# Machine-learning estimates (not first-principles results)

When a neutral O vacancy in tetragonal Ba2Gd3Cu2Ir4O18 [P-42m] (in the oxygen-rich limit) is calculated with ML-DFT (r2SCAN), the E_form is 2.05 eV.
When a neutral La vacancy in monoclinic La6IrSe3S2 [C2/m] (in the lanthanum-rich limit) is calculated with ML-r2SCAN+rVV10, the E_form is 2.99 eV.